NaBe2B3O7 [C2/c, monoclinic] by ML-HSE06 => electronic dielectric constant 2.40
Sc2SeSCl2 [P2/c] by ML-r2SCAN => ε∞ (r2SCAN) 5.17
BaEr2ZnO5 [Pnma, orthorhombic] by ML-HSE06 => electronic dielectric constant 3.94
K2Ga2B2P4O16(OH)2 [P-1, triclinic] by ML-r2SCAN => ε∞ (r2SCAN) 2.55